Surrogate-model predictions

Formula; Functional; Remark; Result
Pmmn RuB2(001) on P4/nmm LaSF(001); ML-estimated r2SCAN+rVV10; this method failed a lab check: work of separation; interface separation energy 1.5 J/m2
P-43m Cu3VSe4(100) on P4/nmm AgLaOS(001); ML-estimated r2SCAN+rVV10; -; interface separation energy 1.27 J/m2
P6_3/mmc Tl(10-10) on Fm-3m ScAs(100); ML-estimated r2SCAN+rVV10; -; interface separation energy 0.76 J/m2
Fd-3m TiW(111) [bcc (111)] on Fm-3m BaF2(111); ML-estimated r2SCAN+rVV10; this method failed a lab check: work of separation; interface separation energy 1.56 J/m2
P2_1/m TiS3(001) on R-3c Al2O3(11-23); ML-estimated r2SCAN+rVV10; -; interface separation energy 0.53 J/m2
Fm-3m ScSe(100) on C2/m NbTe2(20-1); ML-estimated r2SCAN+rVV10; -; interface separation energy 0.77 J/m2
Pm-3n V3Sn(110) on I-42d CuInS2(101); ML-estimated r2SCAN+rVV10; this method failed a lab check: work of separation; interface separation energy 3.35 J/m2
Pnma LaLuO3(100) on F-43m LiAlSi(110); ML-estimated r2SCAN+rVV10; -; interface separation energy 1.81 J/m2
I4/mmm Mn2Au(001) on Pm-3m FeNi3(100); ML-estimated r2SCAN+rVV10; -; interface separation energy 4.3 J/m2
Tl(0001) on WSi-ended W5Si3(110) (W5Si3 structure); ML-estimated r2SCAN+rVV10; this method has passed no lab check, and failed one on pairs that react; work of interfacial separation per unit area 1.93 J/m2
VSi2(11−21)/Ce(001) interface; ML-estimated r2SCAN+rVV10; this method has passed no lab check, and failed one on pairs that react; work of interfacial separation per unit area 2.96 J/m2
Pnma BaI2(001) on Immm Na2PtO2(011); ML-estimated r2SCAN+rVV10; -; interface separation energy 0.4 J/m2
R-3m RbTmS2(10-14) on R3m BaTiO3(11-20); ML-estimated r2SCAN+rVV10; -; interface separation energy 0.85 J/m2
P-6m2 WC(10-10) on P6_3/mmc SrCuAs(10-10); ML-estimated r2SCAN+rVV10; this method failed a lab check: work of separation; interface separation energy 1.66 J/m2
Fm-3m Al(111) on P6_3/mmc BaAgP(0001); ML-estimated r2SCAN+rVV10; this method failed a lab check: work of separation; interface separation energy 0.63 J/m2
P4/mmm MnPd(101) on P42/mnm TiO2(100); ML-estimated r2SCAN+rVV10; this method failed a lab check: work of separation; interface separation energy 1.22 J/m2